Estimates, from a fitted model

# ML-estimated zero-frequency dielectric constant; ML-estimated formation enthalpy [eV/at.]; ML-estimated energy gap [eV]
MoSr3O6: 21.1, -2.9, 2.84
Zn2SnSiO4: 11.1, -2.0, 2.99
NaAsSe2O8: 8.9, -1.2, 4.41
Li3TeCO5: 7.9, -1.8, 4.47
Ba5Ta2.91Nb1.09O15: 28.9, -3.3, 3.95
BaAg2W2O8: 19.0, -2.0, 3.22
Tb3Sc5O12: 18.0, -3.9, 5.47
La1.6Sc0.4O3: 21.6, -3.8, 5.46
CsRbPdCl4: 4.71, -1.7, 2.05
Cs2Pb2Si2O7: 12.6, -2.3, 4.25
Ta4HgW3O20: 37.0, -2.5, 3.45
RbBr0.25Cl0.75: 4.82, -2.2, 7.66
Al0.99V0.01HO2: 8.7, -2.6, 4.94
triclinic VNiS3 (P-1): 15.3, -0.78, 0.31
manganese(I) fluoride: 9.9, -2.1, 4.07
PbSn0.51Ti0.49O3: 808, -2.0, 3.21
Nb6BaO16: 75, -2.9, 3.37
Pb0.5Si0.5Te: 22.9, -0.24, 0.73
Y2GaBi3P6O24: 16.3, -2.5, 4.39
Sr5Ta3.73Nb0.27O15: 34.7, -3.3, 4.30
MnBiF5: 12.5, -2.6, 4.01
ErBiBr6: 8.6, -1.4, 2.83
KReH6Pd4O3: 9.6, -0.68, 1.70
Ba2NdPO6: 19.0, -3.3, 5.43
AgBiMoSeS8: 16.2, -0.29, 1.27
Ba0.3Sr0.7TiO3: 589, -3.5, 3.35
FeAl(BS3)2: 8.7, -0.76, 2.10
Te0.4Ag0.6: 19.1, -0.10, 0.43
orthorhombic ScMoTaO6 (Pnma): 31.9, -3.0, 1.38
Pb0.6Cu0.4F2: 14.5, -2.2, 3.49
SmCd3P3: 20.6, -0.61, 0.89
Sr5Ag2O8 (F222): 13.3, -2.2, 1.78